Surrogate-model predictions for real and hypothetical materials

According to ML-r2SCAN with hybrid band edges, amorphous Be0.8Al0.2O1.1 on monolayer WS2 (remark: a learned potential made the glass; this method failed a lab check) has a CBM of Be0.8Al0.2O1.1 relative to WS2 of 3.10 eV.